Approximate values: calculated results with some random noise added.

Our approximate r²SCAN+rVV10 with HSE06 band edges estimate of the hole barrier from In2Se3-oct into ZrNCl for a ZrNCl/In2Se3-oct heterobilayer (remark: this method failed a lab check: barrier for holes) is about 0.44 eV.
Q: What is the approximate r²SCAN (Ansatz, on a learned potential's structure, cutoff ev: 650, mesh ang: 32) segregation energy normalised per defect for a Σ3 twist (110) grain boundary in Mo with O in hole 1? A: about -1.41 eV.
The unrelaxed work of separation W_sep for the NbS2/monolayer GaSe contact, according to approximate r²SCAN+rVV10, is about 0.83 J m⁻².
When Bi2Se3 on GaS is treated with approximate r²SCAN+rVV10 with HSE06 band edges, the electron barrier from GaS into Bi2Se3 is -2.08 eV.
When the complex formed by boron-site silicon and an arsenic-on-boron antisite (Si_B–As_B) in cubic boron arsenide (F-43m, No. 216) is treated with approximate HSE06, the acceptor level (1-/0) below E_c is about 0.7 eV.
If approximate HSE06 is used for the titanium–vacancy pair moving on the gallium sublattice in zinc-blende gallium arsenide (-2 charge state), the resulting highest TS energy among impurity hops is about 0.9 eV.
Approximate HSE06 with spin–orbit coupling puts the hole barrier from GaAs0.5P0.5 into AlAs0.375P0.625 for GaAs0.5P0.5/AlAs0.375P0.625 on AlAs0.375P0.625(001) at about 0.97 eV.
Based on approximate r²SCAN with HSE06 band edges, the φ_Bp for a VNi2Ga/GaAs(001) Schottky contact (remark: this method failed its lab check) is estimated at 0.64 eV.
Within approximate r2SCAN, the 3D migration energy E_m (upper bound) for Si migration by the interstitial mechanism in InGaZnO4 (P2/m, ordered crystalline, charge +4) (remark: In r2SCAN a form with the displaced host atom further from the guest, or the host further rearranged, lies up to 0.4 eV below the lowest compact form) comes to about 3.10 eV.
Within approximate HSE06, the complex binding energy (energy cost of separating the pair) for neutral pair from neutral constituents for As on Si's site next to interstitial H in zinc-blende SiGe (F-43m, an ordered alloy) (remark: As_Si–H_i(0) can rearrange into a lower defect; As_Si–H_i can rearrange into a lower defect) comes to about 1.0 eV.
Within the approximate HSE06 with spin–orbit coupling approximation, the electron barrier from MgS0.8125Te0.1875 into CdS for MgS0.8125Te0.1875/CdS on Zn0.0625Mg0.9375Se(001) takes the value about -1.3 eV.
The predicted electron barrier from InAs into In0.6875Ga0.3125As0.5625Sb0.4375 for the InAs/In0.6875Ga0.3125As0.5625Sb0.4375 interface, (001) orientation, at the in-plane lattice constant of GaSb, using approximate HSE06 with spin–orbit coupling, is 0.2 eV.
